Surrogate-model predictions

| crystal | functional | remark | work of separation [J/m^2] |
|---|---|---|---|
| orthorhombic CaAg(001) on β-SiB3(110) | surrogate r²SCAN+rVV10 | this method failed a lab check: work of separation | 2.28 |
| cubic HfRu(110) on cubic YB12(110) | surrogate r²SCAN+rVV10 | - | 4.26 |
| tetragonal Sr3Ti2O7(001) on tetragonal ZnGa2Se4(100) | surrogate r²SCAN+rVV10 | - | 0.27 |
| Fm-3m HfN(100) on R-3m As(0001) | surrogate r²SCAN+rVV10 | - | 1.31 |
| cubic YB12(100) on α-Al(100) | surrogate r²SCAN+rVV10 | - | 3 |
| Ba(110) on MoN(10−11) (δ-MoN structure) | surrogate r²SCAN+rVV10 | this method has passed no lab check, and failed one on pairs that react | 1.96 |
| bcc Mo(110) on rhombohedral LaAlO3(11-20) | surrogate r²SCAN+rVV10 | this method failed a lab check: work of separation | 1.83 |
| tetragonal BaNb7O9(001) on tetragonal PdS(001) | surrogate r²SCAN+rVV10 | this method failed a lab check: work of separation | 1.51 |
| P42/mnm RuO2(100) on I-42d CuGaSe2(110) | surrogate r²SCAN+rVV10 | this method failed a lab check: work of separation | 0.8 |
| tetragonal Zr2Ni(110) on tetragonal Nb3B2(111) | surrogate r²SCAN+rVV10 | - | 4.64 |
| orthorhombic perovskite SrRuO3(100) on cubic Laves phase ZrW2(110) | surrogate r²SCAN+rVV10 | - | 4.1 |
| tetragonal FePt(001) on orthorhombic SrNbO3(101) | surrogate r²SCAN+rVV10 | - | 2.99 |
| rhombohedral Ti5Al2C3(0001) on tetragonal BAsO4(100) | surrogate r²SCAN+rVV10 | this method failed a lab check: work of separation | 4.04 |
| Fm-3m NdSb(100) on Pm-3m ThRh3(100) | surrogate r²SCAN+rVV10 | - | 2.99 |
| tetragonal Si3Ge(112) [diamond structure (110)] on rhombohedral KLaTe2(11-20) | surrogate r²SCAN+rVV10 | - | 0.87 |
| cubic NiMnSb(110) on cubic BAs(110) | surrogate r²SCAN+rVV10 | this method failed a lab check: work of separation | 1.62 |
| P-3m1 Ni2In3(0001) on Ibam Ti6Ge5(011) | surrogate r²SCAN+rVV10 | - | 2.43 |
| orthorhombic PtGe(011) on cubic Rb2Te(111) | surrogate r²SCAN+rVV10 | this method failed a lab check: work of separation | 0.47 |
| tetragonal Zr2Si(001) on rhombohedral Bi(01-12) | surrogate r²SCAN+rVV10 | - | 2.47 |
| cubic Nb3Sn(100) on NaCl-type NaH(100) | surrogate r²SCAN+rVV10 | this method failed a lab check: work of separation | 1.12 |
| P63/mmc Ti2GaN(0001) on Pnma Nb2C(100) | surrogate r²SCAN+rVV10 | - | 3.61 |
| D03 LaMg3(110) on hexagonal Ho(10-10) | surrogate r²SCAN+rVV10 | - | 2.05 |
| cubic RbBr(100) on cubic CaO(100) | surrogate r²SCAN+rVV10 | - | 0.32 |
| Cmcm Y3Ge4(001) on I-42d CdSiAs2(110) | surrogate r²SCAN+rVV10 | this method failed a lab check: work of separation | 1.51 |